Q: What does ML-r²SCAN give for BaSrIr4Ge4 (P4/mmm)?
A: The ε_2^inter(1.25 eV) is 17.1.

Q: What does ML-r2SCAN+rVV10 give for Tl3La2YS6 (C2/m)?
A: The net spin moment is 0.000 μ_B/atom.

Task: estimate the ML-r²SCAN result for Sc2Cu3Sn2 (I-4m2).
Answer: figure of merit ρλ along the optimal transport axis 19.4 ×10⁻¹⁶ Ω m²

Q: What does ML-r²SCAN give for Y3Cu2Si4 (C2/m)?
A: The real part of the dielectric constant at a wavelength of 633 nm is 2.9.

Q: What does ML-r2SCAN+rVV10 give for Na2Li4Mg3Cd3As6 (P-4m2)?
A: The spin-orbit-corrected formation energy per atom is -0.69 eV atom⁻¹.

Q: What does ML-r²SCAN give for NiPdSi (Pnma)?
A: The DOS(E_F) is 0.285 per eV per atom.

Q: What does ML-HSE06 + spin-orbit coupling give for an InxGa1−xP (x = 0.5)/In0.375Al0.125Ga0.5As heterostructure (substrate: Al0.8125Ga0.1875P(001))?
A: The estimated energy gap of the second layer is 0.99 eV.

Task: estimate the ML-r2SCAN+rVV10 result for Ba2GeTe2S2 (P21/m).
Answer: specific heat at constant volume at 298 K 0.250 kJ/(kg K)

Q: What does ML-r²SCAN give for a CaCoF6(11-1) slab (C2/m)?
A: The occupied surface-state energy referenced to the valence band top is 0.322 eV.

Task: estimate the ML-r²SCAN result for Nb2MoCo (P4/mmm).
Answer: spin polarization P at the Fermi energy 38 %

Q: What does ML-r2SCAN+U and HSE06 give for SnNbWO6 (P42nm)?
A: The longitudinal piezoelectric e constant maximised over direction is 0.56 C/m2.

Task: estimate the ML-r²SCAN result for Mn2Lu4Al3C3 (C2/c).
Answer: C44 83.7 GPa